Surrogate-model predictions

Compound; Method; Remark; Result
Pm-3m YbHg(111)/F-43m ScNiBi(110) stack; surrogate r2SCAN+rVV10; this method failed a lab check: work of separation; separation work 1.94 J/m²
Fd-3m LaRh2(110)/R-3m Ti5Al2C3(0001) stack; surrogate r2SCAN+rVV10; -; separation work 4.15 J/m²
Pnma PtGe(001) on Pm-3m ZrRu(100); surrogate r2SCAN+rVV10; -; separation work 3.65 J/m²
Ga(010) on top of rutile-structured GeO2(100); surrogate r2SCAN+rVV10; this method failed a lab check: a work of adhesion's change between two substrates; ideal work of separation (W_sep) 1.06 J/m²